crystal  symmetry  system  functional  remark  (0/-1) defect level above the top of the valence band [eV]
ordered BeGe₀.₅Si₀.₅P₂  I4̄  phosphorus vacancy  ML-HSE06  further charges may be stable  1.43